Approximate values from a learned model for possibly hypothetical materials (not first-principles results):

1. In<sub>4</sub>O<sub>9</sub>Sr<sub>3</sub> (space group R32), (12-32) surface plane, from the bulk band edges: ML-DFT-HSE06 ionization potential 5.73 eV
2. tetragonal Zr<sub>5</sub>Te<sub>4</sub>(110) contact on zinc-blende BN(110): ML-r2SCAN+rVV10 with HSE06 band edges (remark: this method failed a lab check) n-type Schottky barrier height 2.25 eV
3. Ba<sub>4</sub>N<sub>3</sub>Zn (space group P6<sub>3</sub>/mmc): ML-DFT-r2SCAN rigidity modulus 12.8 GPa
4. GeInS<sub>4</sub>Y (space group P2<sub>1</sub>), O substitutional on S (OS), in the growth that favours it most: ML-r2SCAN with HSE06 band edges (remark: further charges may be stable) formation energy with the Fermi level at midgap 0.55 eV
5. Ca<sub>5</sub>In<sub>4</sub>S<sub>7</sub>Te<sub>4</sub> (space group Imm2), at 300 K: ML-r2SCAN+rVV10 κ<sub>lat</sub> without phonon-isotope scattering 1.68 W m⁻¹ K⁻¹
6. NbGa<sub>3</sub>/Ga<sub>2</sub>AsSb(001) Schottky junction: ML-r2SCAN with HSE06 band edges (remark: this method failed a lab check) n-type Schottky barrier height 0.15 eV
7. amorphous As68Y20Ta12 oxynitride with 6% N: ML-DFT-r2SCAN (remark: a learned potential made the glass) per-atom formation energy -2.29 eV atom⁻¹
8. Bi<sub>13</sub>LaO<sub>23</sub>Rh (space group Pnma): ML-DFT-HSE06 high-frequency dielectric constant 5.74